Surrogate-model predictions

formula	method	remark	work of separation W_sep [J/m²]
CuAl(11-2)/SnTe(110) junction	ML-estimated r2SCAN+rVV10	this method failed a lab check: work of separation	1.09
Cu(110)/WB2(0001) junction	ML-estimated r2SCAN+rVV10	-	4.21
SrF2(110)/cubic SrZrO3(110) junction	ML-estimated r2SCAN+rVV10	-	0.99
Rh(100)/Li2Te(110) junction	ML-estimated r2SCAN+rVV10	this method failed a lab check: work of separation	1.76
Cu3Sn(100)/GaPO4(0001) junction	ML-estimated r2SCAN+rVV10	this method failed a lab check: work of separation	1.51
TcP3(100)/rhombohedral Al2O3(01-12) junction	ML-estimated r2SCAN+rVV10	-	0.81
CrO2(110)/Ba2CaWO6(001) junction	ML-estimated r2SCAN+rVV10	this method failed a lab check: work of separation	1.78
TaSe3(001)/NbAs(001) junction	ML-estimated r2SCAN+rVV10	-	3.37
Fm-3m CaTe(100) on Pm-3m KMgF3(100)	ML-estimated r2SCAN+rVV10	-	0.42
F-43m InP(100) on P4/nmm NdOBr(001)	ML-estimated r2SCAN+rVV10	-	0.38
P-6m2 NbN(10-10) on P-421m BaSe3(100)	ML-estimated r2SCAN+rVV10	this method failed a lab check: work of separation	0.36
Be(0001) bonded to Ta2Si(112) (CuAl2 type)	ML-estimated r2SCAN+rVV10	this method has passed no lab check, and failed one on pairs that react	3.35
TiSi(110)/Cr5B3(001) junction	ML-estimated r2SCAN+rVV10	-	4.67
Fm-3m Co2MnGe(111) on Fm-3m Rb2PbCl6(111)	ML-estimated r2SCAN+rVV10	this method failed a lab check: work of separation	1.77
W2C(101)/PdGa(111) junction	ML-estimated r2SCAN+rVV10	-	3.66
P63/mcm Ta5N6(0001) on P63/mmc Ru(10-11)	ML-estimated r2SCAN+rVV10	-	3.34
Mg(0001) bonded to NiSi(011) (MnP type)	ML-estimated r2SCAN+rVV10	this method has passed no lab check, and failed one on pairs that react	2.24
I4/mcm CuAl2(211) on F-43m SiC(100)	ML-estimated r2SCAN+rVV10	this method failed a lab check: work of separation	4.18
Ti2AlN(0001)/CuSe2(010) junction	ML-estimated r2SCAN+rVV10	-	3.73
WTe2(001)/W2B(211) junction	ML-estimated r2SCAN+rVV10	-	1.26
NiAs(10-10)/SrPd5(11-21) junction	ML-estimated r2SCAN+rVV10	-	2.62
Pm-3m UO3(100) on F-43m BN(100)	ML-estimated r2SCAN+rVV10	-	1.77
Ti8C5(01-15)/AlTi4N3(0001) junction	ML-estimated r2SCAN+rVV10	-	3.95
CdSnAs2(100)/CoCr2O4(100) junction	ML-estimated r2SCAN+rVV10	-	1.43
Hf2Te(001)/MgSe(100) junction	ML-estimated r2SCAN+rVV10	this method failed a lab check: work of separation	0.8
MnTe(10-10)/Pr2O2Te(101) junction	ML-estimated r2SCAN+rVV10	-	0.41
HfSiS(001)/Ge2ON2(010) junction	ML-estimated r2SCAN+rVV10	this method failed a lab check: work of separation	0.47
C2/m Ni3Sn4(001) on P-6m2 ZrTe(10-10)	ML-estimated r2SCAN+rVV10	-	0.91
TiAlN2(110) [rock salt (100)]/YGa2(11-20) junction	ML-estimated r2SCAN+rVV10	-	1.31
I-4 Ni3P(110) on P-4m2 CdZnTe2(001) [zincblende (100)]	ML-estimated r2SCAN+rVV10	this method failed a lab check: work of separation	1.11
TiNiSn(110)/SrZrN2(10-14) junction	ML-estimated r2SCAN+rVV10	-	1.6
Rh2P(110)/Ag2SiO3(001) junction	ML-estimated r2SCAN+rVV10	this method failed a lab check: work of separation	1.88